Output of a DFT surrogate (not calculations).

a-SiO2/a-HfO2 (oxide layer: 75% Ba + 25% Ga) by ML-r²SCAN (remark: a learned potential made the glass; this method failed a lab check; the HfO2 is largely crystalline) => ΔVT -1.064 V
SrFe3Ti4O12 (strontium iron titanium oxide) [Im-3, No. 204] by ML-r2SCAN+U => hole effective mass mh* 12.8 m₀
amorphous Hf0.9Pr0.1O1.95 gate dielectric on GaN by ML-r2SCAN with hybrid band edges (remark: a learned potential made the glass; this method failed a lab check; 4f levels left out) => electron barrier height 1.86 eV
C7H6ClFN2S [P-1, No. 2] by ML-r²SCAN => predicted band gap 3.21 eV
a-Si–Al–Ca–O–N (27.9 at.% Si, 9.7 at.% Al, 2.8 at.% Ca, 32.8 at.% O and 26.8 at.% N) by ML-r2SCAN+rVV10 (remark: a learned potential made the glass) => density 2.84 g cm⁻³
Mg2CoSi3 [P-3m1], (10-12) surface by an ML model of the study of adsorption in HSE06 (starting from r2SCAN's structures) => H2O adsorption energy (HSE06) -0.59 eV
cubic Si (111)/CaFe2O4-type SrIn2O4 (101) heterojunction, coincidence cell 2 by ML-r2SCAN+rVV10 with HSE06 band edges => valence band step from SrIn2O4 to Si 2.82 eV
Be2Ge2TeP3 [C2, No. 5], Be vacancy hopping, ion charge: 2, path: the easiest by ML-r2SCAN on a learned potential's paths => activation energy for migration 1.78 eV
SrVO2(SeO3)F [Pbca, No. 61], Si-for-vanadium substitution by ML-r2SCAN with HSE06 band edges (remark: further charges may be stable) => (0/-1) CTL above the VBM 2.21 eV
TaC/O-terminated diamond (001) contact by ML-r2SCAN with HSE06 band edges (remark: this method failed a lab check) => n-SBH 3.08 eV
V5Si3/CdZnTe2 (110) contact by ML-r2SCAN with HSE06 band edges (remark: this method failed a lab check) => n-SBH 0.44 eV
Sr3Y8Hg9P16 [Pnma] by ML-HSE06 => predicted band gap 0.95 eV
intermetallic ZnFe8Ni7Au8 [P-4m2, No. 115] by ML-r²SCAN => compression modulus 167 GPa
C20H28CoN4O12 [P-1, No. 2] by ML-r2SCAN+rVV10 => formation energy from the elements -0.48 eV/atom
Sr0.5Pb0.5Hf0.5Ti0.5O3/BaSnO3 heterostructure grown on LaSc0.25In0.75O3(001) by an ML model of a dielectric-dependent hybrid+SOC (remark: this method failed a lab check) => conduction band step from Sr0.5Pb0.5Hf0.5Ti0.5O3 to BaSnO3 -1.68 eV
Cr (110)/BaO-terminated BaTiO3 (001) (cubic perovskite structure) by ML-r2SCAN+rVV10 (remark: this method failed a lab check) => interface separation energy 0.84 J/m2
a-Si17.5B9.5Al9.5O63.5 by ML-r2SCAN+rVV10 (remark: a learned potential made the glass) => formation energy relative to the pure elements -2.89 eV/atom
Th2Zr6ScTiN12 [R3m], (11-23) surface by ML-RPBE => RPBE adsorption energy of O -1.38 eV
Na3Dy3Y2TeO11 [P2/c, No. 13] by ML-r2SCAN+rVV10 => static εr 14.9
β-Al0.75In0.25GaO3/β-Al0.5Ga1.5O3 heterostructure grown on β-Ga2O3(010) by an ML model of a dielectric-dependent hybrid+SOC (remark: this method failed a lab check) => conduction band step from β-Al0.75In0.25GaO3 to β-Al0.5Ga1.5O3 -0.04 eV
GeSb4Te6S [P-3m1, No. 164], Li-for-Ge substitution, in the growth that favours it most by ML-r2SCAN+rVV10 with HSE06 band edges (remark: further charges may be stable) => defect formation energy at mid-gap -0.30 eV
CaSr2Po3 [P-1, No. 2] by ML-r2SCAN+rVV10 => hole effective mass mh* 0.62 m₀
a-Sc26.8B13.2O60 by ML-r²SCAN (remark: a learned potential made the glass) => static relative permittivity 14.0
Na3PdGa3O8 (sodium palladium gallium oxide) [R-3m, No. 166] by ML-r²SCAN (remark: without LO-TO splitting) => highest optical phonon frequency at Γ 610 cm⁻¹